Al₃EuLiS₄Se₂ (C2/m, monoclinic) by ML-r²SCAN → bulk modulus B 35.3 GPa
Ga₂AsP(001) contacted by ZrOs₂ by ML-r²SCAN → interface energy 0.47 J m⁻²
film of TaP(103) on In₂Se₃(101̄0) by ML-r2SCAN+rVV10 (remark: this method failed a lab check) → work of separation 0.72 J m⁻²
amorphous SiO2/HfO2 with an oxide layer of 75% Ti and 25% Nd by ML-r²SCAN (remark: a learned potential made the glass; this method failed a lab check; the HfO2 is largely crystalline) → threshold voltage shift -0.186 V
ordered inverse spinel dimagnesium titanate by ML-r2SCAN+U and HSE06 → high-frequency relative permittivity 3.58
P-3m1 HfS2(0001) on F-43m GaAs(111)A, fit 2 by ML-r2SCAN+rVV10 (remark: this method failed a lab check) → work of separation 0.41 J m⁻²
In0.1875Ga0.8125As0.1875P0.8125/Al0.1875Ga0.8125As on Si0.875Ge0.125(001) by ML-HSE06 + SOC (remark: this method failed a lab check) → valence band offset (first layer relative to the second layer) -0.30 eV
(001) Fe₃Ga₅Ru₇Zr₃ surface (Cmme, orthorhombic) by ML-r²SCAN → workfunction 4.27 eV
Co₉Hf₃O₈SbU₃ (C2/m, monoclinic) by ML-r2SCAN+rVV10 → bulk modulus B 157 GPa
Rb₄S₅Sb₂ (Cm, monoclinic) by ML-r2SCAN+rVV10 (remark: without LO-TO splitting) → top zone-centre optical mode 360 cm^-1
Al₄Nb₃Ti₉ (P4/mmm, tetragonal) by ML-r²SCAN → estimated bandgap 0.00 eV
copper chromium thiophosphate (CuCrP₂S₆) (P2₁/c, monoclinic) by ML-r2SCAN+rVV10 → electron band mass 5.1 mₑ
As₂O₅(100) on a RbF(100) substrate, coincidence cell 2 by ML-r2SCAN+rVV10 with HSE06 band edges → valence band offset (film relative to the substrate) -1.14 eV
In₄NiPr (Cmcm, orthorhombic), neutral missing Pr atom, Pr-rich by ML-r²SCAN → defect formation energy 2.73 eV
(101̄0) AsSe₃Sn surface (P6₃mc, hexagonal) by ML-r2SCAN+rVV10 → workfunction 4.86 eV
C₄Pr₃Rh (C2/m, monoclinic) by ML-r²SCAN → formation energy from the elements -0.39 eV atom⁻¹
MgCa24Be7O32 (Cm) by ML-HSE06 → estimated bandgap 5.60 eV
Se-Ge-Si glass (28 at.% Ge and 15 at.% Si, balance Se) by ML-r2SCAN+rVV10 (remark: a learned potential made the glass) → formation energy per atom (E_form) -0.24 eV atom⁻¹
aluminum silicon bismuth zirconium oxide glass (Al₀.₇₁Si₀.₁₅Bi₀.₀₈Zr₀.₀₆O₁.₆₀₅) by ML-r2SCAN+rVV10 (remark: a learned potential made the glass) → gravimetric density 3.77 g/cc
amorphous Si56Ta35La9 oxide by ML-r²SCAN (remark: a learned potential made the glass) → formation energy per atom (ΔEf) -3.00 eV atom⁻¹
BO₁₆Zr₇ (P1, triclinic) by ML-r2SCAN+U (remark: without LO-TO splitting) → top zone-centre optical mode 916 cm^-1
Bi₁₂O₂₀Te (I23, cubic) by ML-r²SCAN → bulk modulus B 53 GPa
Cu2Al2Te3Se (C2), Pr on Cu's site by ML-HSE06 (remark: further charges may be stable; 4f levels left out) → (1+/0) level relative to the valence band maximum 1.28 eV
FeRh(110) deposited on BaCu₂S₂(101) by ML-r2SCAN+rVV10 with HSE06 band edges (remark: this method failed a lab check) → ΦBn 1.11 eV